Surrogate-model predictions

The Li_i-Fe_i associate in zincblende AsGa [F-43m] was studied in estimated HSE06 (remark: shallow levels aren't counted), where its transition level above valence band (+2/+1) equals 0.42 eV.
Within ML-predicted HSE06, an interstitial vanadium atom next to an interstitial chlorine atom in 3C-CSi [F-43m] (remark: shallow levels aren't counted) is found to have a transition level above valence band (+1/0) of 1.86 eV.
The V_O-P_O associate in monoclinic HfO2 [P2_1/c] was studied in surrogate HSE06 (remark: shallow levels aren't counted), where its transition level above valence band (+1/0) equals 4.34 eV.
Within surrogate HSE06, the F_i-N_O associate in corundum (Al2O3) (remark: shallow levels aren't counted) is found to have a transition level above valence band (+3/+2) of 0.63 eV.
Al on La's site next to C on La's site in hexagonal La2O3 [P-3m1] was studied in estimated HSE06 (remark: shallow levels aren't counted), where its transition level above valence band (+4/+3) equals 0.38 eV.
The Ni_i-Al_Zr associate in baddeleyite (O2Zr) was studied in estimated HSE06 (remark: shallow levels aren't counted), where its transition level above valence band (+1/0) equals 2.44 eV.